Surrogate-model predictions

Crystal  Method  Remark  Work of separation [J/m²]
Fd-3m YRh2(100) on Im-3m Mo(100)  ML-predicted r2SCAN+rVV10  -  4.4
Tl(0001) on rutile-type TiO2(110)  ML-predicted r2SCAN+rVV10  this method failed a lab check: a work of adhesion's change between two substrates  0.8
R-3m PtTe(0001)/I4/mcm CoSn2(101) junction  ML-predicted r2SCAN+rVV10  -  0.7
Pm-3n Nb3Sn(110)/Fd-3m HfMo2(110) junction  ML-predicted r2SCAN+rVV10  -  6.3